Surrogate-model predictions

Calculations on bromine substituting for oxygen neighboring indium substituting for gallium in β-Ga2O3 with ML-DFT-HSE06 yield a binding energy (positive if they attract) (Br_O(+1) + In_Ga(0) → Br_O–In_Ga(+1)) of -0.14 eV. With ML-estimated DFT-HSE06, we obtain for aluminum substituting for calcium neighboring niobium substituting for calcium in cubic CaF2 (remark: shallow levels aren't counted) a transition level below conduction band (+2/+1) of 2.57 eV. Calculations on Ca on Hf's site next to interstitial H in HfO2 in Pca21 with surrogate DFT-HSE06 (remark: shallow levels aren't counted) yield a transition level above valence band (+1/-1) of 0.98 eV. With ML-estimated DFT-HSE06, we obtain for iron at an interstitial site neighboring hydrogen at an interstitial site in InGaZnO4 in P2/m, no. 10 (ordered mixed crystal) (remark: shallow levels aren't counted) a transition level below conduction band (+4/+3) of 2.63 eV. With ML-estimated DFT-HSE06, we obtain for lithium substituting for indium neighboring scandium substituting for indium in cubic In2O3 a binding energy (positive if they attract) (Fermi level at the host's own trapped hole's level) of 0.51 eV. With ML-predicted DFT-HSE06, we obtain for Fe on Al's site next to Sn on Al's site in wurtzite AlN in P63mc a binding energy (positive if they attract) (Fe_Al(0) + Sn_Al(+1) → Fe_Al–Sn_Al(+1)) of 0.01 eV. Calculations on carbon at an interstitial site neighboring lithium at an interstitial site in α-quartz SiO2 in P3221, no. 154 with ML-DFT-HSE06 (remark: shallow levels aren't counted) yield a transition level above valence band (+3/+2) of 1.07 eV. Calculations on barium substituting for zirconium neighboring nitrogen substituting for oxygen in monoclinic ZrO2 with ML-estimated DFT-HSE06 (remark: shallow levels aren't counted) yield a transition level above valence band (+5/+3) of 0.63 eV. Calculations on an arsenic-on-gallium antisite neighboring tin substituting for gallium in zinc-blende GaAs in F-43m, no. 216 with ML-estimated DFT-HSE06 yield a binding energy (positive if they attract) (As_Ga(0) + Sn_Ga(+1) → As_Ga–Sn_Ga(+1)) of 0.11 eV. With ML-predicted DFT-HSE06, we obtain for sodium substituting for silicon neighboring scandium substituting for silicon in β-Si3N4 in P63/m, no. 176 a binding energy (positive if they attract) (Na_Si(-1) + Sc_Si(-1) → Na_Si–Sc_Si(-2)) of 0.03 eV. Calculations on indium substituting for zirconium neighboring nitrogen substituting for oxygen in HfZrO4 in Pc, no. 7 (ordered mixed crystal) with ML-predicted DFT-HSE06 (remark: shallow levels aren't counted) yield a transition level above valence band (+3/+2) of 1.48 eV. Calculations on sulfur substituting for nitrogen neighboring lithium at an interstitial site in wurtzite GaN with ML-predicted DFT-HSE06 yield a binding energy (positive if they attract) (S_N(+1) + Li_i(+1) → S_N–Li_i(+2)) of -0.42 eV. Calculations on Y on Al's site next to interstitial Co in α-Al2O3 in R-3c with ML-DFT-HSE06 (remark: shallow levels aren't counted) yield a transition level above valence band (-1/-2) of 8.1 eV. Calculations on iodine substituting for sulfur neighboring cobalt at an interstitial site in molybdenite (MoS2) in P63/mmc, no. 194 with surrogate DFT-HSE06 yield a binding energy (positive if they attract) (I_S(+1) + Co_i(+1) → I_S–Co_i(+2)) of -0.51 eV. With ML-estimated DFT-HSE06, we obtain for tin substituting for lanthanum neighboring zinc substituting for lanthanum in rhombohedral LaAlO3 a binding energy (positive if they attract) (Fermi level at the valence band's top) of 0.3 eV. With estimated DFT-HSE06, we obtain for boron substituting for tin neighboring zirconium substituting for tin in cassiterite (SnO2) (remark: shallow levels aren't counted) a transition level above valence band (+2/+1) of 0.24 eV.